Estimated by a model fitted to DFT

At the ML-HSE06 level, Fe on Zr's site next to interstitial Cr in HfZrO4 (space group Pc) (an ordered alloy) shows an equilibrium binding energy at mid-gap of 1.22 eV.
At the surrogate HSE06 level, the nearest-neighbour configuration of the N-on-S substitution and a vacancy on the S sublattice in bulk 2H-MoS2 shows a defect-pair binding energy for N_S(-1) + v_S(0) → N_S–v_S(-1) of 0.17 eV.
At the ML-predicted HSE06 level, the first-neighbour pair formed by the Na_Zn substitutional defect and a single Re atom replacing Zn in zinc-blende ZnSe (remark: shallow levels aren't counted) shows a location of ε(+1/0) above the valence band edge of 0.74 eV.
According to ML-predicted HSE06, La on Ga's site next to Se on N's site in wurtzite GaN has a binding energy, neutral complex from neutral partners of -0.12 eV.
At the ML-predicted HSE06 level, the Sc_Ca-Se_F pair in fluorite CaF2 shows a binding energy (positive if they attract) (Sc_Ca(+1) + Se_F(+2) → Sc_Ca–Se_F(+3)) of -0.47 eV.
At the estimated HSE06 level, the Fe_Sc-K_i complex in cubic Sc2O3 (space group Ia-3) shows a binding energy associated with Fe_Sc(-2) + K_i(+1) → Fe_Sc–K_i(-1) of 1.2 eV.
At the estimated r2SCAN level, Pd_i, q = +1 in Al2O3 (corundum) shows a migration barrier of 1.87 eV.
At the ML-predicted HSE06 level, a complex of the Sc-on-Ga substitution and one La atom in place of a host Ga atom at nearest-neighbour separation in zinc-blende GaP shows a pair binding energy for a Fermi level at the conduction band's bottom of 0.01 eV.
According to estimated HSE06, silver substituting for lanthanum next to a Mg_La substitution in rhombohedral perovskite LaAlO3 has a complex binding energy with E_F at the conduction band's bottom of -0.03 eV.
At the ML-estimated HSE06 level, the Sc_Zn-Te_i complex in zinc-blende ZnTe shows a binding energy (positive if they attract) (between neutral defects) of 0.54 eV.
At the ML-estimated HSE06 level, a nearest-neighbor pair of iron substituting for aluminum and beryllium substituting for aluminum in wurtzite AlN shows a binding energy of the complex formed via Be_Al(-1) + Fe_Al(-1) → Be_Al–Fe_Al(-2) of -0.43 eV.
At the ML-HSE06 level, interstitially diffusing Pd carrying total charge 0 in zinc-blende GaAs shows a migration barrier of 0.34 eV.
According to ML-estimated HSE06, a complex of Sn at an In site and substitutional Sr on the In sublattice in InGaZnO4 (space group P2/m) (an ordered alloy) has a binding energy of the pair in charge state +1 of 0.14 eV.
According to ML-predicted HSE06, a Sr atom occupying a Zr site beside an O_Zr substitution in monoclinic ZrO2 has a charge-neutral pair binding energy of 1.97 eV.
At the ML-estimated HSE06 level, strontium migration by the vacancy mechanism in In2O3 (space group Ia-3) (bixbyite, on In's site, paired with a vacancy of In, charge -4) shows a rate-limiting migration barrier of 2.25 eV.
At the ML-predicted r2SCAN level, N interstitial, q = +3 in YF3 (orthorhombic) shows a kinetic barrier to long-range diffusion of 0.91 eV.